Estimated by a model fitted to DFT

With ML-HSE06, we obtain for the B_Cu-N_O complex in Cu2O (Pn-3m) a binding energy of the complex formed via B_Cu(+2) + N_O(-1) → B_Cu–N_O(+1) of 1.99 eV.

Calculations on Sb on Zn's site next to interstitial Co in wurtzite ZnO with surrogate HSE06 yield an energy released by the reaction Sb_Zn(+1) + Co_i(+1) → Sb_Zn–Co_i(+2) of -0.47 eV.